{"compound": "MnBiRbI6", "space_group": "P312, no. 149", "method": "ML-HSE06 hybrid DFT", "predicted E_gap [eV]": 3.42}
{"compound": "FeCo8P7F48", "space_group": "P-3, no. 147", "method": "ML-HSE06 hybrid DFT", "predicted E_gap [eV]": 3.57}
{"compound": "Pt2Ag2AlScO16", "space_group": "C2/m, no. 12", "method": "ML-HSE06 hybrid DFT", "predicted E_gap [eV]": 1.69}
{"compound": "monocalcium aluminate-II", "method": "ML-HSE06 hybrid DFT", "predicted E_gap [eV]": 6.34}
{"compound": "CNS2F5", "space_group": "P-1, no. 2", "method": "ML-DD-RSH-CAM", "predicted E_gap [eV]": 7.00}
{"compound": "LaCrSe3", "space_group": "Pnma", "method": "ML-HSE06 hybrid DFT", "predicted E_gap [eV]": 0.60}
{"compound": "Na2PuI6", "space_group": "P42/mnm", "method": "ML-HSE06 hybrid DFT", "predicted E_gap [eV]": 1.24}
{"compound": "Ca2Ag2Sb2Au", "space_group": "P4/mmm", "method": "ML-HSE06 hybrid DFT", "predicted E_gap [eV]": 0.00}
{"compound": "In3LiO4Cl2", "space_group": "P-31m, no. 162", "method": "ML-HSE06 hybrid DFT", "predicted E_gap [eV]": 3.41}
{"compound": "WMoCs6F16", "space_group": "I-42m, no. 121", "method": "ML-HSE06 hybrid DFT", "predicted E_gap [eV]": 2.48}
{"compound": "GaSi2C4P", "space_group": "I-42m", "method": "ML-HSE06 hybrid DFT", "predicted E_gap [eV]": 2.48}
{"compound": "Na3GeNbSi3O12", "space_group": "Ia-3", "method": "ML-HSE06 hybrid DFT", "predicted E_gap [eV]": 4.93}